Values estimated by a neural network for materials that may not exist

O₁₀Sr₄Th (I4/m), C(O), in the growth limit that most favours this defect | ML-r2SCAN with HSE06 band edges (remark: further charges may be stable) | formation energy with Fermi level in mid gap 6.13 eV
tetragonal AgO, Hᵢ | an ML model of the study of a defect (r2SCAN, against HSE06's band edges) (remark: further charges may be stable) | defect's formation energy in mid-gap, under the growth that favours it 0.35 eV
NdOF (P4/nmm), interstitial Nd, in the growth that favours it most | ML-r2SCAN with HSE06 band edges (remark: further charges may be stable) | formation energy with Fermi level in mid gap 2.43 eV
Hf₃O₈Ti (P-1), vanadium at the Hf position | an ML model of the study of a defect (r2SCAN, against HSE06's band edges) (remark: further charges may be stable) | defect's formation energy in mid-gap, under the growth that favours it 0.84 eV